Predictions of a model fitted to DFT for materials that may not exist

## Cu (space group Fm-3m), (100) surface
an ML model of the study of adsorption in HSE06 (starting from r2SCAN's structures) results
E_ads(H) from HSE06: -0.21 eV

## Mn4FeNi3S8 (space group P-4m2), (112) surface
ML-RPBE results
DFT-RPBE CO adsorption energy: -1.00 eV

## GaBa5Si2 (211) (space group I4/mcm)
an ML model of the study of adsorption in HSE06+D4 (starting from r2SCAN's structures) results
energy change on fluorine adsorption using the HSE06 hybrid functional with Grimme's D4 dispersion: -3.09 eV

## Bi (space group R-3m), (0001) surface
ML-r²SCAN results
r²SCAN ΔE_ads(H): 0.87 eV

## AlNi7Si16 (11-21) (space group P3_121)
an ML model of the study of adsorption in HSE06 (starting from r2SCAN's structures) results
E_ads(O) from HSE06: -0.75 eV

## Al2ZnSrS5 (010) (space group Pna2_1)
ML-RPBE results
DFT-RPBE CO adsorption energy: -0.32 eV

## FeMo2B2 (10-10) (space group P-3)
ML-r²SCAN results
H2O adsorption energy (r2SCAN): -0.85 eV

## Au2Ba4N (100) (space group P2_1/m)
ML-r²SCAN results
r²SCAN ΔE_ads(F): -3.03 eV

## RuZr3C4 (001) (space group I4/mmm)
ML-RPBE results
E_ads(N) from RPBE: -0.11 eV

## Sc4NiB6 (space group R3m), (0001) surface
ML-RPBE results
E_ads(H) from RPBE: -0.69 eV

## Sc3HfLa5C7 (111) (space group Amm2)
ML-RPBE results
E_ads(H) from RPBE: -0.96 eV

## Pu4Ge3S (space group Cmmm), (201) surface
an ML model of the study of adsorption in HSE06+D4 (starting from r2SCAN+rVV10's structures) results
E_ads of CO (HSE06+D4): -1.16 eV